Formula & Symmetry & Method & Electron effective mass [m_0] \\
\hline
GeAs4S8 & F-43m & ML-r²SCAN & 0.29 \\